Estimated by a model fitted to DFT

Within ML-HSE, diffusion of interstitial S in diamond-cubic carbon (q=+2) is found to have a migration barrier of 2.51 eV.

Within ML-r²SCAN, $\mathrm{Vac_{Ge}}$-mediated $\mathrm{Mn_{Ge}}$ diffusion in diamond-cubic germanium (q=-1) is found to have a migration barrier of 1 eV.

Diffusion of interstitial S in orthorhombic yttrium fluoride (q=0) was studied in ML-predicted HSE, where its migration barrier equals 0.7 eV.

Diffusion of interstitial Ge in tetragonal zirconia (q=0) was studied in surrogate r²SCAN, where its migration barrier equals 1.27 eV.